Approximate values from a learned model for materials that may not exist (not calculations)

ML-r2SCAN+rVV10 predicts that Fm3̄m HfB₁₂(100)/Fm3̄m NdN(100) (remark: this method failed a lab check) has a work of separation of 2.50 J/m².
ML-DFT-r2SCAN predicts that YFe₄Al₈ (I4/mmm) has a plasma frequency of 3.81 eV.
ML-DFT-r2SCAN predicts that Sr₃Au₃Ga₈ (C2/m) has a plasma frequency of 3.88 eV.
ML-HSE06 + spin-orbit coupling gives In₀.₈₁₂₅Al₀.₁₂₅Ga₀.₀₆₂₅As/InAlAs (In content 75%), (110) orientation, at the in-plane lattice constant of Al₀.₂₅Ga₀.₇₅Sb (remark: this method failed a lab check) a hole barrier from the first layer into the second of 0.05 eV.
ML-r2SCAN+rVV10 gives Pbcn Mo₂C(010)/Pnma Sb₂Se₃(100) (remark: this method failed a lab check) a work of separation of 2.30 J/m².
ML-DFT-r2SCAN predicts that LuZnGaO₄ (Cm) (300 K) has an isotopically pure lattice thermal conductivity of 11.6 W/(m K).
ML-DFT-r2SCAN predicts that InHfIrO6 (P42nm) has a shear modulus of 85 GPa.
ML-r2SCAN+U and HSE06 gives YIn₃O₈ (C2/m) a static dielectric constant of 12.8.
ML-r2SCAN with HSE06's shift gives (Na₂O)₀.₇₀₄(ZrO₂)₀.₂₆₁(B₂O₃)₀.₀₃₅ glass (remark: a learned potential made the glass; this method failed a lab check) a predicted Tauc gap of 3.77 eV.
ML-r2SCAN+rVV10 predicts that Pmmn Ag3Sn(100) on P63/mmc La(0001) (remark: this method failed a lab check) has a work of separation of 2.17 J/m².
ML-HSE06 + spin-orbit coupling predicts that ZnCdSe (Zn content 68.75%)/ZnMgSe (Zn content 50%), (001) orientation, at the in-plane lattice constant of Zn₀.₃₇₅Cd₀.₆₂₅Se (remark: this method failed a lab check) has an electron barrier from the first layer into the second of 0.51 eV.
ML-HSE06 + spin-orbit coupling gives GaSb/In₀.₁₂₅Al₀.₅Ga₀.₃₇₅As₀.₂₅Sb₀.₇₅, (001) orientation, at the in-plane lattice constant of GaSb (remark: this method failed a lab check) a hole barrier from the first layer into the second of 0.31 eV.